Machine-learning estimates, not calculations

With ML-estimated r2SCAN+rVV10, we obtain for WN(10-12) covered by V3Ge(110) a work of interfacial separation of 5.74 J m-2. Calculations on P63/mmc MoTe2(0001) on P-3m1 SrZn2P2(0001) with ML-estimated r2SCAN+rVV10 yield a work of interfacial separation of 0.42 J m-2. With ML-estimated r2SCAN+rVV10, we obtain for Na2S(111) covered by GaAs(100) a work of interfacial separation of 0.65 J m-2. Calculations on TlCl(110) covered by ZnSnP2(110) with ML-estimated r2SCAN+rVV10 yield a work of interfacial separation of 0.6 J m-2. With ML-estimated r2SCAN+rVV10, we obtain for BeTe(100) covered by tetragonal PbTiO3(100) a work of interfacial separation of 2.01 J m-2. With ML-estimated r2SCAN+rVV10, we obtain for TaAs(103) covered by VN(100) a work of interfacial separation of 1.15 J m-2. With ML-estimated r2SCAN+rVV10, we obtain for Sm(0001) covered by CoGa3(100) a work of interfacial separation of 2.9 J m-2. Calculations on NiCl2(0001) covered by Ti5Si3(10-10) with ML-estimated r2SCAN+rVV10 (remark: this method failed a lab check: work of separation) yield a work of interfacial separation of 0.69 J m-2. Calculations on Rb2Te(111) covered by PbI2(0001) with ML-estimated r2SCAN+rVV10 yield a work of interfacial separation of 0.16 J m-2. With ML-estimated r2SCAN+rVV10, we obtain for the Ba(110)/BaO-terminated cubic perovskite-type BaTiO3(001) interface (remark: this method failed a lab check: a work of adhesion's change between two substrates) a work of separation (WoS) of 0.42 J m-2. With ML-estimated r2SCAN+rVV10, we obtain for P63/mmc Be(10-11) on Pm-3m MgPd(110) a work of interfacial separation of 2.89 J m-2. Calculations on Cmcm TiSi2(010) on P63/mmc V2AlC(0001) with ML-estimated r2SCAN+rVV10 yield a work of interfacial separation of 5.1 J m-2.